According to ML-HSE06, Cu2Sn2PbAu3Y2Sc5 (P6_3mc, No. 186) has a formation energy of -0.76 eV per atom.